These notes report only estimates from a machine-learned model of what the named methods would give, not calculations or measurements. Some random noise has been added.

The surrogate HSE06 prediction for the complex binding energy (energy released on pairing) for neutral defects of substitutional Bi paired with substitutional Ca (Bi_Ge–Ca_Ge) in α-Ge is 2.1 eV.
We consider indium at the silicon position neighboring lanthanum at the silicon position (InSi–LaSi) in zinc-blende Si0.5Ge0.5 (ordered alloy structure), for which the surrogate HSE06 association energy (positive if bound) for neutral defects is about 0.3 eV.
As for a substitutional selenium impurity neighboring a substitutional selenium impurity (SeGe–SeGe) in α-Ge, the complex binding energy for neutral defects (positive if bound) with surrogate HSE06 comes out at about 1.6 eV.
In surrogate HSE06, the association energy for neutral pair from neutral constituents (> 0 is attractive) associated with Pt$_\text{Ge}$-Cu$_\text{i}$ in germanium is about 1.40 eV.
With exchange and correlation described by surrogate HSE06, the stepwise interstitial binding energy for one gold atom in an interstitial position attached to the vacancy-centred Be2V cluster in α-Ge (remark: all defects neutral) is about 4.6 eV.
The short answer is that the surrogate HSE06 binding energy (positive if they attract) (between neutral defects) for a complex of an As-for-Ge substitution and a Ni-for-Si substitution in zinc-blende SiGe (ordered alloy) is about 1.80 eV.
The surrogate HSE06 neutral-interstitial binding energy for a vacant site bordered by three P in substitutional positions in diamond cubic Si (Fd-3m) with a single gold interstitial attached is 4.6 eV.
What does surrogate HSE06 give for the binding energy of the complex (neutral defects, energy cost of separating the pair) of the Ni(Ge)–Zn(i) center in diamond-cubic germanium? about 1.7 eV.
Turning to a cluster of two In and two C substituted next to a vacancy in diamond-cubic Ge (#227), the surrogate HSE06 total binding energy (energy released on assembling the neutral cluster from isolated neutral defects) amounts to 1.9 eV.
The surrogate HSE06 result for the binding energy E_b (positive if bound) for neutral defects of the Co–La complex (CoSi–LaSi) in silicon-I is 2.0 eV.
Turning to Se incorporated on the Si sublattice complexed with N at an interstitial site in zincblende Si0.5Ge0.5 (No. 216, ordered alloy), the surrogate HSE06 association energy for neutral defects (isolated defects minus complex) amounts to 1.1 eV.
The value we adopt for the surrogate HSE06 E$_{bind}$ for neutral pair from neutral constituents (energy released on pairing) of Y on Ge's site next to interstitial Ta in zinc-blende SiGe (F-43m, an ordered alloy) is 2.09 eV.
